Estimated by a model fitted to DFT

Task: estimate the ML-DFT-HSE06 result for the complex formed by silicon on the gallium site and a vanadium interstitial in α-GaN (remark: shallow levels aren't counted).
Answer: E(+/2+) - E_VBM 2.36 eV

Q: What does estimated DFT-HSE06 give for N on O's site next to interstitial N in β-Ga2O3 (space group C2/m)?
A: The binding energy for neutral defects (energy released on pairing) is 1.61 eV.

Task: estimate the estimated DFT-HSE06 result for Fe on Si's site next to interstitial Si in diamond cubic Si (space group Fd-3m) (remark: shallow levels aren't counted).
Answer: E(0/2+) - E_VBM 0.49 eV

Task: estimate the surrogate DFT-HSE06 result for the complex formed by beryllium on the hafnium site and silicon on the hafnium site (Be_Hf–Si_Hf) in monoclinic HfO2 (space group P21/c).
Answer: binding energy for n-type limit, EF = Ec (energy released on pairing) -0.08 eV

Task: estimate the ML-predicted DFT-HSE06 result for the complex formed by aluminum on the scandium site and sulfur on the oxygen site (Al_Sc–S_O) in bixbyite Sc2O3.
Answer: binding energy for Al_Sc[0] + S_O[2+] → (Al_Sc-S_O)[2+] (energy released on pairing) 1.14 eV

Q: What does surrogate DFT-HSE06 give for the complex formed by aluminum on the boron site and yttrium on the boron site (Al_B–Y_B) in h-BN?
A: The binding energy for EF = Ev + Eg/2 (energy released on pairing) is 0.28 eV.

Q: What does ML-estimated DFT-HSE06 give for the complex formed by iron on the gallium site and a vacant arsenic site (Fe_Ga–Va_As) in CuAu-I ordered In0.5Ga0.5As (space group P-4m2) (an ordered alloy)?
A: The binding energy for Fe_Ga[-] + Va_As[+] → (Fe_Ga-Va_As)[0] (energy released on pairing) is 0.79 eV.

Task: estimate the estimated DFT-HSE06 result for Sb on Ga's site next to Zn on In's site in InGaZnO4 (space group P2/m) (an ordered alloy).
Answer: binding energy for EF = Ev + Eg/2 (energy released on pairing) 0.71 eV

Task: estimate the ML-predicted DFT-r2SCAN result for Pt migration by the interstitial mechanism in GeO2 (space group P42/mnm) (rutile, charge +4).
Answer: migration barrier 1.66 eV

Task: estimate the surrogate DFT-HSE06 result for the complex formed by rhenium on the molybdenum site and a potassium interstitial (Re_Mo–K_i) in molybdenite (MoS2) (space group P63/mmc).
Answer: binding energy for EF = Ev + Eg/2 (energy released on pairing) -0.34 eV

Q: What does ML-predicted DFT-HSE06 give for interstitial H next to interstitial N in 2H-WSe2 (space group P63/mmc)?
A: The binding energy for H_i[+] + N_i[+] → (H_i-N_i)[2+] (energy released on pairing) is 0.22 eV.

Q: What does ML-DFT-HSE06 give for Mn on Ga's site next to interstitial F in zinc-blende GaAs (space group F-43m)?
A: The binding energy for p-type limit, EF = Ev (energy released on pairing) is 0.32 eV.

Task: estimate the estimated DFT-HSE06 result for P on Si's site next to interstitial N in α-quartz SiO2 (space group P3221).
Answer: binding energy for P_Si[+] + N_i[0] → (P_Si-N_i)[+] (energy released on pairing) 0.25 eV

Task: estimate the estimated DFT-r2SCAN result for antimony interstitial migration in diamond-cubic C (space group Fd-3m) (charge state -1).
Answer: migration barrier 5.8 eV

Q: What does surrogate DFT-r2SCAN give for antimony interstitial migration in fluorite-type CaF2 (space group Fm-3m) (charge state +3)?
A: The migration barrier is 2.11 eV.

Q: What does surrogate DFT-HSE06 give for the complex formed by gold on the carbon site and a nitrogen interstitial (Au_C–N_i) in 4H-SiC (space group P63mc) (remark: shallow levels aren't counted)?
A: The E(-/0) - E_VBM is 1.82 eV.

Q: What does ML-predicted DFT-HSE06 give for the complex formed by carbon on the aluminum site and a potassium interstitial (C_Al–K_i) in corundum (Al2O3)?
A: The binding energy for C_Al[0] + K_i[+] → (C_Al-K_i)[+] (energy released on pairing) is 0.96 eV.

Task: estimate the ML-predicted DFT-HSE06 result for zinc-vacancy-assisted migration of zinc-site molybdenum in zinc-blende ZnTe (space group F-43m) (charge state -1).
Answer: migration barrier 1.66 eV

Task: estimate the ML-estimated DFT-HSE06 result for the complex formed by copper on the magnesium site and gallium on the magnesium site (Cu_Mg–Ga_Mg) in rock-salt MgO.
Answer: binding energy for neutral defects (energy released on pairing) 2.81 eV

Task: estimate the ML-DFT-HSE06 result for the complex formed by manganese on the aluminum site and a chromium interstitial (Mn_Al–Cr_i) in w-AlN.
Answer: binding energy for Mn_Al[-] + Cr_i[0] → (Mn_Al-Cr_i)[-] (energy released on pairing) 0.81 eV

Task: estimate the surrogate DFT-HSE06 result for As on B's site next to interstitial vanadium (V, which isn't a vacancy) in cubic BAs (space group F-43m) (remark: shallow levels aren't counted).
Answer: E(2+/3+) - E_VBM 0.03 eV

Task: estimate the ML-estimated DFT-HSE06 result for the complex formed by antimony on the zirconium site and yttrium on the hafnium site (Sb_Zr–Y_Hf) in ordered Hf0.5Zr0.5O2 (space group Pc) (an ordered alloy).
Answer: binding energy for Sb_Zr[+] + Y_Hf[0] → (Sb_Zr-Y_Hf)[+] (energy released on pairing) 0.13 eV

Task: estimate the surrogate DFT-HSE06 result for the complex formed by fluorine on the silicon site and manganese on the germanium site (F_Si–Mn_Ge) in zinc-blende Si0.5Ge0.5 (an ordered alloy).
Answer: binding energy for p-type limit, EF = Ev (energy released on pairing) 0.98 eV

Task: estimate the ML-estimated DFT-HSE06 result for the complex formed by germanium on the cadmium site and a vacant cadmium site (Ge_Cd–Va_Cd) in zinc-blende CdTe (space group F-43m).
Answer: binding energy for p-type limit, EF = Ev (energy released on pairing) 0.34 eV